Machine-learning estimates (not simulated directly).

Within ML-DFT-HSE06, iron at the tin position in SnS2 (tin(IV) sulfide) (P63mc) (remark: further charges may be stable) is found to have a transition level above valence band (0/-1) of 1.32 eV.
AgCdInSe3 (Cc) was studied in ML-r2SCAN+rVV10, where its energy of formation equals -0.55 eV/atom.
Within ML-r2SCAN+rVV10, monolayer PtTe2 on a Hf(0001) electrode is found to have a unrelaxed work of separation of 2.05 J/m².
Within ML-DFT-r2SCAN, HgAl2S4(001) (Pnma) is found to have an ionization energy of 6.53 eV.
amorphous As24In12Ag9Se55 was studied in ML-r2SCAN with HSE06's shift (remark: a learned potential made the glass; this method failed a lab check), where its estimated Tauc gap equals 1.23 eV.
amorphous Sc0.59Si0.27P0.14O1.775 was studied in ML-DFT-r2SCAN (remark: a learned potential made the glass), where its static dielectric constant equals 11.1.
K8Mn2CoAg2Cl16 (P21) was studied in ML-r2SCAN+U+rVV10, where its hole mass equals 5.4 m_e.
Within ML-DFT-r2SCAN, a neutral nitrogen-site vacancy in Sc2Ti10NbN9 (I-4m2) (μ_N at the N-rich limit) is found to have a defect formation energy of 3.59 eV.